# Neural-network predictions for real and hypothetical materials

Au6LuSn6 (10-13) surface (space group P6/mmm) / ML-r²SCAN / surface energy γ 0.5 J m⁻²
ZnSnSbAs (space group Cc) / ML-r2SCAN+rVV10 / E_form -0.1 eV atom⁻¹
N8Nb4Ti3 (11-22) surface (space group P63/mmc) / ML-r²SCAN / WF 3.8 eV
magnesium (space group I-43m), dilute Sc dopant / ML-r²SCAN / solution energy referenced to the solute's elemental chemical potential 0.2 eV
B3O6Sb (space group Cmc21), B/Sb site exchange, charge: 0 / ML-r²SCAN / formation energy of a close antisite pair 4.0 eV
CuPd(110) deposited on tetragonal zirconia-structured hafnium oxide (101) / ML-r2SCAN+rVV10 with HSE06 band edges / Schottky barrier to the conduction band 2.7 eV
Hf0.84Ta0.11Bi0.05O2.03 glass / ML-r2SCAN+rVV10 (remark: a learned potential made the glass) / density (d) 9.3 g/cm³
nickel monoaluminide (110) deposited on tungsten trioxide (010) / ML-r2SCAN+rVV10 (remark: this method failed a lab check) / work of separation W_sep 0.9 J m⁻²
amorphous Si55Ba25Pb20 oxide / ML-r2SCAN+rVV10 (remark: a learned potential made the glass) / density (d) 4.6 g/cm³
AgI5Sn2 (space group I4/mcm) / ML-r2SCAN+rVV10 / incompressibility 19 GPa
CaSiSr (space group Pnma), substitutional vanadium on the Si site, growth conditions giving the lowest defect formation energy / ML-r2SCAN with HSE06 band edges (remark: further charges may be stable) / formation energy with the Fermi level at midgap 1.4 eV
ordered Zr0.875Ti0.125OSe (space group R3) / ML-HSE / estimated band-gap energy 1.8 eV
B6O12Pt5 (space group P-62m) / ML-r²SCAN / incompressibility 159 GPa
As2K2LiTi (space group Ibam) / ML-r2SCAN+rVV10 (remark: without LO-TO splitting) / ω_max(Γ) 353 cm^-1
Zn0.9Al0.1O1.05 gate dielectric on InGaAs2 / ML-r2SCAN with hybrid band edges (remark: a learned potential made the glass; this method failed a lab check) / conduction-edge offset (Zn0.9Al0.1O1.05 relative to InGaAs2) 0.5 eV
Al5O9Rb3 (space group R-3m), T = 300 K / ML-r²SCAN / lattice contribution to thermal conductivity in the isotopically pure limit 6 W/m-K